| Formula | Space group | System | Method | Remark | Acceptor level (0/-1) above Ev [eV] |
|---|---|---|---|---|---|
| Cu₂MgSiSe₄ | I4̄2m | copper monovacancy | ML-DD-RSH-CAM | further charges may be stable | 0.1 |
| MgZn₃Se₄ | P4̄3m | zinc-site lithium | ML-r2SCAN with HSE06 band edges | further charges may be stable | 0.3 |
| LaNiO₂ | R3̄m | native nickel interstitial | ML-r2SCAN with HSE06 band edges | further charges may be stable | 2.1 |
| Ca₆Si₃Bi₂C | P2/c | carbon-site boron | ML-r2SCAN with HSE06 band edges | further charges may be stable | 0.2 |
| magnesium tin nitride | I4̄2d | tin-site aluminum | ML-DFT-HSE06 | further charges may be stable | 0.6 |
| InNpO₄ | P2/c | oxygen monovacancy | ML-DD-RSH-CAM | further charges may be stable | 3.4 |
| magnesium selenide | Cmcm | magnesium-on-selenium antisite | ML-DFT-HSE06 | further charges may be stable | 2.8 |
| CdGaSbTe | Pmn2₁ | tellurium-on-antimony antisite | ML-DFT-HSE06 | further charges may be stable | 1.1 |
| C3H12F3N | Pnma | F vacancy | ML-r2SCAN with HSE06 band edges | further charges may be stable | 7.6 |
| Sr₂ZnBiP | P2₁/m | bismuth-site cobalt | ML-DFT-HSE06 | further charges may be stable | 0.2 |
| Ti₄SiGe₃O₁₆ | I4₁/amd | oxygen monovacancy | ML-DFT-HSE06 | further charges may be stable | 3.9 |
| barium hexaselenodiphosphate(IV) | P2₁/c | selenium-site carbon | ML-r2SCAN+rVV10 with HSE06 band edges | further charges may be stable | 1.6 |
| zinc silicon diarsenide | I4̄2d | arsenic-on-zinc antisite | ML-DD-RSH-CAM | further charges may be stable | 1.4 |
| CdInPS | R3m | indium-site magnesium | ML-DFT-HSE06 | further charges may be stable | 0.1 |
| Cu₂HgSiTe₃S | Cm | sulfur-site nitrogen | ML-DFT-HSE06 | further charges may be stable | 0.0 |
| As₂P | Cm | arsenic-site tungsten | ML-DFT-HSE06 | further charges may be stable | 0.8 |
| NaPt₂S₃ | R3̄m | sodium-on-platinum antisite | ML-DFT-HSE06 | further charges may be stable | 0.6 |
| SnTiSe₄ | I4̄ | tin-site nickel | ML-r2SCAN with HSE06 band edges | further charges may be stable | 0.6 |
| PtO(SO4) | P-1 | S vacancy | ML-DFT-HSE06 | further charges may be stable | 1.2 |
| SrGeTeO6 | P312 | Ni on Ge's site | ML-r2SCAN with HSE06 band edges | further charges may be stable | 2.7 |
| Sn2As2S5 | P-3m1 | Sn vacancy | ML-r2SCAN with HSE06 band edges | further charges may be stable | 0.0 |
| AgInTeS | Cc | Mg on In's site | ML-r2SCAN+rVV10 with HSE06 band edges | further charges may be stable | 0.0 |
| Ca₃AlN₃ | P2₁/c | aluminum-site rhodium | ML-r2SCAN with HSE06 band edges | further charges may be stable | 2.1 |
| CaCu2Se2 | Pnma | Cu on Ca's site | ML-DFT-HSE06 | further charges may be stable | 0.0 |